Surrogate-model predictions

formula, space group, system, theory, result
wurtzite ZnO, P63mc, nearest-neighbor pair of a F atom at an interstitial site and Cl substituting for O, estimated HSE06, neutral-state association energy 2.69 eV
rock-salt MgO, -, nearest-neighbor pair of a vacant magnesium site and substitutional lanthanum on the magnesium sublattice, estimated HSE06, binding energy (positive if they attract) (between neutral defects) 6.75 eV